According to ML-HSE06, SrS(CO3)2 (C222) has an ε_∞ of 2.41. At the ML-r²SCAN level, trigonal ordered Ba0.875Sr0.125PtTeO6 (P312) shows an electronic part of the relative permittivity at the r²SCAN level of 4.00.